Q: What does ML-r2SCAN+U give for HfIrO6Rb (space group P21, monoclinic)?
A: The ΔHf is -1.88 eV/atom.

Q: What does an ML model of a dielectric-dependent hybrid + spin-orbit coupling give for β-In0.25Ga1.75O3/β-In0.75Lu1.25O3 on β-Al0.25In0.25Ga1.5O3(001) (remark: this method failed a lab check)?
A: The Ev(β-In0.25Ga1.75O3) - Ev(β-In0.75Lu1.25O3) is -0.64 eV.